A fitted model's guesses (not simulated directly).

With ML-DFT-r2SCAN, we obtain for Mg2NBr [No. 166] an electron effective mass m* of 0.28 mₑ.

Calculations on BaSr2CaSnSeS4 [No. 31] with ML-r²SCAN+rVV10 yield an electron effective mass m* of 0.40 mₑ.

With ML-DFT-r2SCAN, we obtain for Rb3CrF6 [No. 12] an electron effective mass m* of 7.8 mₑ.

With ML-DFT-r2SCAN, we obtain for NaFe2AgSe2S2 [No. 11] an electron effective mass m* of 4.6 mₑ.